BaDyCuTe3 (Cmcm) was studied in ML-r²SCAN+rVV10, where its elastic shear modulus equals 21 GPa. Cl on O's site in Ba3(PO4)2 (R-3m) (in the growth that favours it most) was studied in ML-r²SCAN with HSE06 band edges (remark: further charges may be stable), where its formation energy (EF = Eg/2) equals 2.7 eV. an orthorhombic LaInO3(100)/cubic ScNiSb(110) junction, fit 2 was studied in ML-r²SCAN+rVV10 (remark: this method failed a lab check), where its ideal work of separation equals 2.2 J/m2. Within ML-GW (G0W0@r²SCAN), monoclinic SrSnP2O8 (C2/m, monoclinic) is found to have a predicted electronic band gap of 7.3 eV.